## Os(0001) on top of B-terminated rhenium diboride-structured ReB₂(0001)
ML-r2SCAN+rVV10 results
remark: this method failed a lab check
interfacial work of separation: 4.0 J/m^2

## NaNb0.25Sb0.75O3/K0.5Na0.5NbO3 on LaGaO3(001)
an ML model of a dielectric-dependent hybrid with spin–orbit coupling results
remark: this method failed a lab check
conduction band offset E_c(second layer) − E_c(first layer): -0.6 eV

## Ti₃W (Fm-3m, #225), Va_W (q = 0), W-rich growth conditions
ML-r2SCAN results
formation enthalpy: 1.8 eV

## ML BiOCl supported on WSi₂(110)
ML-r2SCAN+rVV10 with HSE06 band edges results
remark: this method failed a lab check
barrier height Φ_Bn: -0.4 eV

## Ir₅ZnIn₂B₂ (P4/mbm, #127), Va_B (q = 0), B-rich growth conditions
ML-r2SCAN results
formation enthalpy: 0.5 eV

## SrO (Fm-3m), interstitial As
an ML model of the study of a defect (r2SCAN, against HSE06's band edges) results
remark: further charges may be stable
E_f(defect) at E_F = (E_V + E_C)/2 for the most favorable chemical potentials: 5.3 eV

## β-Al1.25In0.5Ga0.25O3/β-Al0.25In0.25Ga1.5O3 on β-AlGaO3(010)
an ML model of a dielectric-dependent hybrid with spin–orbit coupling results
remark: this method failed a lab check
conduction band offset E_c(second layer) − E_c(first layer): -0.4 eV

## LaTa3O9 (C2/m), interstitial Al
ML-HSE06 results
remark: further charges may be stable
trap level E_t − E_v (1+/0): 3.8 eV

## Sc2CoRuO6 (P21/c)
ML-r2SCAN+U results
remark: without LO-TO splitting
highest optical phonon frequency at Γ: 676 cm-1

## amorphous Ti67Hf26Ta7 oxide
ML-r2SCAN with HSE06's shift results
remark: a learned potential made the glass; this method failed a lab check
estimated E_g (Tauc): 4.1 eV

## Pnma CaZrO3(010) on Ia-3 Lu2O3(110)
ML-r2SCAN+rVV10 with HSE06 band edges results
valence band offset E_v(film) − E_v(substrate): -0.1 eV

## Ce₂ZnZr₅N₁₀ (Cm, #8)
ML-r2SCAN results
r2SCAN electronic dielectric constant: 11